{"formula": "SrNi₃Zn₂", "sg": "P6/mmm", "xc": "ML-DFT-r2SCAN", "imaginary permittivity ε″ at 633 nm": 13.5}
{"formula": "EuFeOS", "sg": "P63mc", "xc": "ML-DFT-r2SCAN", "ε″ (interband, 1.5 eV)": 3.65}